1. ZnTiSb2O6 (P1): ML-evGW0 estimated band gap 4.39 eV
2. Sr<sub>3</sub>Y<sub>4</sub>Ti<sub>3</sub>O<sub>18</sub> (#4): ML-HSE estimated band gap 4.37 eV
3. MgTeO<sub>4</sub> (#13): ML-HSE estimated band gap 3.76 eV
4. As<sub>4</sub>Te<sub>3</sub>S<sub>3</sub> (#8): ML-HSE estimated band gap 0.90 eV